Neural-network predictions (not first-principles results):

formula & space group & system & method & remark & result \\
\hline
PdCu3Sb & P4/nmm & (001) surface & ML-DFT (r2SCAN) & - & work function 4.72 eV \\
monoclinic Sr₃Fe₂O₈ & C2/m, monoclinic & - & ML-B3LYP & - & electronic permittivity 4.96 \\
hexagonal Cr₁₈TaMo₁₇N₃₆ & P6̄m2, hexagonal & - & ML-DFT (r2SCAN) & - & bulk modulus 310 GPa \\
amorphous GeAlZrSiOx (Ge:Al:Zr:Si = 44:32:19:5) & - & - & ML-r2SCAN+rVV10 & a learned potential made the glass & Young's modulus 97 GPa \\
Y10TmCo7Se3S24 & Pnma & - & ML-DFT (r2SCAN) & - & energy of formation -1.62 eV/atom \\
β-Al₁.₂₅In₀.₂₅Ga₀.₅O₃/β-Ga₁.₇₅In₀.₂₅O₃ interface on β-Al₁.₂₅In₀.₂₅Ga₀.₅O₃(001) & - & - & an ML model of a dielectric-dependent hybrid + SOC & this method failed a lab check & hole barrier from the first layer into the second -0.24 eV \\
monoclinic V₂O₃(SeO₄)₂ & C2/c, monoclinic & Si atom occupying a vanadium lattice site & ML-hybrid DFT (HSE06) & further charges may be stable & transition level above valence band (0/-1) 3.26 eV \\
V2W3O14 & P1 & interstitial O & ML-r2SCAN with HSE06 band edges & further charges may be stable & transition level above valence band (0/-1) 2.05 eV \\